Properties predicted by machine learning for known or invented materials (not first-principles results):

With ML-r2SCAN+rVV10, we obtain for melt-quenched amorphous Ge–Te–Se–S (27 at.% Ge, 17 at.% Te, 44 at.% Se and 12 at.% S) (remark: a learned potential made the glass) a Young modulus of 15.6 GPa.